Rough figures, taken from calculations and perturbed at random

At the approximate hybrid DFT (HSE06) level, F replacing O in monoclinic HfO₂ shows a (0/+) thermodynamic transition level above the valence band edge of 5.06 eV.